Machine-learning estimates, not calculations

With estimated HSE06 hybrid DFT, we obtain for the Nb–Ti complex (Nb_Al–Ti_Al) in theta-Al2O3 (remark: shallow levels aren't counted) a transition level ε(0/1-) measured from the VBM of 5.58 eV.